Values estimated by a neural network for materials that may not exist

When Sc2PdCuIn4 [Amm2] is calculated with ML-r2SCAN, the states at Fermi level is 0.336 per eV per atom.

When LiSr2Rh [Pnma] is calculated with ML-r2SCAN, the states at Fermi level is 0.431 per eV per atom.

When Pd6Ru2Ag [Fmmm] is calculated with ML-r2SCAN, the states at Fermi level is 0.92 per eV per atom.

When monoclinic GaScO [No. 14] is calculated with ML-r2SCAN, the states at Fermi level is 0.172 per eV per atom.